ML-HSE06 predicts that the (100) surface of K2S5 (P212121) (from the bulk band edges) has an IP of 5.12 eV.
ML-HSE06 gives LaAlO3 (Pnma) an optical dielectric constant of 4.12.
ML-r2SCAN+rVV10 predicts that amorphous Si-W-O (38 at.% W and 2 at.% O, balance Si, ρ = 2.471 g/cm³) (remark: a learned potential made the glass) has a formation energy E$_{f}$ of 0.18 eV/atom.
ML-r2SCAN+rVV10 predicts that amorphous indium magnesium boron oxide (In$_{0.75}$Mg$_{0.15}$B$_{0.1}$O$_{1.425}$) (remark: a learned potential made the glass) has a Young's modulus of 107 GPa.